ML-r2SCAN meta-GGA gives Ti3Ni2Sb4RuRh6 (R-3m) a wavelength (dip in reflectance) of 585 nm.

ML-r2SCAN meta-GGA predicts that Pt2Ca2Sr3 (C2/m) has a width of hyperbolic range of 0.00 eV.

ML-r²SCAN shifted to the HSE06 gap gives Pa4Rb2K9F31 (I4/mmm) a refractive index at 589 nm (along c) of 1.5.

ML-r²SCAN+rVV10 predicts that La2GaGeP (Pmmn) has a states at Fermi level of 0.40 per eV per atom.

ML-r2SCAN meta-GGA predicts that Ta3Nb4Sn (P4/mmm) has a rms Fermi velocity of 3.9 ×10⁵ m/s.

ML-r²SCAN+rVV10 gives PbS(100)/RbHoSe2(10-14) a shortest distance across of 2.8 Å.

ML-r2SCAN meta-GGA gives Sr3La6Zn21Ag2Au4 (P-3m1) a cohesive energy with spin-orbit coupling of 2.6 eV/atom.

ML-r2SCAN meta-GGA predicts that Ga8Pt3Ac3 (C2/m) has an interband ε2 (3 eV) of 14.